Estimates for ideal, clean interfaces

Formula & Theory & Remark & Work of separation W$_{sep}$ [J/m2] \\
\hline
P6/mmm YB2(10-11) on P63mc BeO(10-10) & ML-predicted r2SCAN+rVV10 & this method failed a lab check: work of separation & 1.05 \\
V (111) (Im$\bar{3}$m)/TaSi$_{2}$ (0001) (P6$_{4}$22) stack & ML-predicted r2SCAN+rVV10 & - & 4.8 \\
Ni$_{3}$Si (100) (Pm$\bar{3}$m)/HfO$_{2}$ (001) (Pbca) stack & ML-predicted r2SCAN+rVV10 & this method failed a lab check: work of separation & 2.09 \\
P63/mmc Tl(10-11) on Pm-3m FeCo(110) & ML-predicted r2SCAN+rVV10 & - & 2.09 \\